Predictions of a model fitted to DFT for real and hypothetical materials (not first-principles results).

Q: What does ML-r²SCAN give for La₄GeB₄N in #174?
A: The bulk resistivity at room temperature is 109 uOhm cm.

Q: What does ML-GGA-PBEsol give for Ag12Pt10Rh2Au9 in C2/m?
A: The bulk resistivity at room temperature is 11.0 uOhm cm.

Q: What does ML-r²SCAN give for Th₅S₇ in #12?
A: The bulk resistivity at room temperature is 92 uOhm cm.

Task: estimate the ML-GGA-PBEsol result for AlSi₈Mo₂RuC₈ in #6.
Answer: bulk resistivity at room temperature 42.9 uOhm cm

Task: estimate the ML-r²SCAN result for BaMn₇Zn₁₂Ge₄ in #8.
Answer: bulk resistivity at room temperature 110 uOhm cm

Q: What does ML-r²SCAN give for YMgB in #189?
A: The bulk resistivity at room temperature is 53 uOhm cm.

Q: What does ML-GGA-PBEsol give for CoTe5 in P-3m1?
A: The bulk resistivity at room temperature is 44.6 uOhm cm.

Q: What does ML-r²SCAN give for NiGa₂ in #162?
A: The bulk resistivity at room temperature is 13.5 uOhm cm.

Q: What does ML-PBEsol + spin-orbit coupling give for Hf₃Al₃Ga₄B₂ in #72?
A: The bulk resistivity at room temperature is 30.9 uOhm cm.

Q: What does ML-GGA-PBEsol give for Y₄Ga₂AgPt in #7?
A: The bulk resistivity at room temperature is 104 uOhm cm.

Task: estimate the ML-r²SCAN result for W₃PtC₂ in #187.
Answer: bulk resistivity at room temperature 21.1 uOhm cm

Task: estimate the ML-r²SCAN result for Hf₃B₂N₂ in #194.
Answer: bulk resistivity at room temperature 20.1 uOhm cm

Task: estimate the ML-PBEsol + spin-orbit coupling result for SiGe₂MoIr₂ in #11.
Answer: bulk resistivity at room temperature 49 uOhm cm

Q: What does ML-r²SCAN give for La3Sc3AlGaN2 in P-6m2?
A: The bulk resistivity at room temperature is 90 uOhm cm.

Task: estimate the ML-r²SCAN result for Ta2Mn3Fe in P63/mmc.
Answer: bulk resistivity at room temperature 90 uOhm cm

Q: What does ML-PBEsol + spin-orbit coupling give for La₂PdAu₄ in #115?
A: The bulk resistivity at room temperature is 33.5 uOhm cm.

Task: estimate the ML-r²SCAN result for LaFe2Ge2 in I4/mmm.
Answer: bulk resistivity at room temperature 34.6 uOhm cm

Q: What does ML-r²SCAN give for ZrTi₂O in #1?
A: The bulk resistivity at room temperature is 87 uOhm cm.

Q: What does ML-GGA-PBEsol give for In2Fe7BPd15 in Cmmm?
A: The bulk resistivity at room temperature is 15.4 uOhm cm.

Q: What does ML-r²SCAN give for BaIr in #221?
A: The bulk resistivity at room temperature is 26.5 uOhm cm.

Task: estimate the ML-r²SCAN result for Y2Ge in P-3m1.
Answer: bulk resistivity at room temperature 78 uOhm cm

Q: What does ML-PBEsol + spin-orbit coupling give for Ta₅Co₆Cu₂Pt₂ in #71?
A: The bulk resistivity at room temperature is 73 uOhm cm.

Q: What does ML-r²SCAN give for Mn₅CP₂ in #53?
A: The bulk resistivity at room temperature is 108 uOhm cm.

Q: What does ML-r²SCAN give for NbGe2P2 in I4/mmm?
A: The bulk resistivity at room temperature is 22.2 uOhm cm.